These calculated values have been blurred a little, so none is exact

Calculations on Si at the Al position paired with Si at the Al position in corundum (Al₂O₃) with approximate hybrid DFT (HSE06) yield a binding energy (positive if they attract) (between neutral defects) of 1.53 eV.
With approximate hybrid DFT (HSE06), we obtain for La on Hf's site next to W on Hf's site in HfZrO4 in Pc (an ordered alloy) a binding energy (positive if they attract) (La_Hf(-1) + W_Hf(-1) → La_Hf–W_Hf(-2)) of -0.08 eV.
With approximate hybrid DFT (HSE06), we obtain for Mg at the In position paired with Ti at the In position in cubic In₂O₃ a binding energy (positive if they attract) (Mg_In(0) + Ti_In(+1) → Mg_In–Ti_In(+1)) of 0.47 eV.
With approximate hybrid DFT (HSE06), we obtain for a substitutional Bi impurity paired with a Si interstitial in Si a binding energy (positive if they attract) (Bi_Si(+1) + Si_i(-1) → Bi_Si–Si_i(0)) of 0.61 eV.